{"formula": "Os(0001) on Mg-ended KMgF3(001) (cubic perovskite structure)", "xc": "ML-r²SCAN+rVV10", "remark": "this method failed a lab check", "work of separation [J/m²]": 0.56}
{"formula": "NiAl(110) on top of V-terminated V3Si(111) (A15 structure)", "xc": "ML-r²SCAN+rVV10", "remark": "this method failed a lab check", "work of separation [J/m²]": 3.48}
{"formula": "Be(0001) on top of NbC(110) (rock salt structure)", "xc": "ML-r²SCAN+rVV10", "remark": "this method failed a lab check", "work of separation [J/m²]": 3.63}
{"formula": "Bi(0001) on top of WO2(111) (tugarinovite structure)", "xc": "ML-r²SCAN+rVV10", "remark": "this method failed a lab check", "work of separation [J/m²]": 0.63}
{"formula": "Pd(111) on top of CoSi2(110) (fluorite structure)", "xc": "ML-r²SCAN+rVV10", "remark": "this method failed a lab check", "work of separation [J/m²]": 4.32}
{"formula": "Co(0001) on top of C-terminated W2C(110) (ζ-Fe2N structure)", "xc": "ML-r²SCAN+rVV10", "remark": "this method failed a lab check", "work of separation [J/m²]": 3.59}
{"formula": "Ag(001) on TaSi2(10−11) (C40 structure)", "xc": "ML-r²SCAN+rVV10", "remark": "this method failed a lab check", "work of separation [J/m²]": 2.26}
{"formula": "Ni(111) on top of OsB2(210) (ruthenium diboride structure)", "xc": "ML-r²SCAN+rVV10", "remark": "this method failed a lab check", "work of separation [J/m²]": 3.84}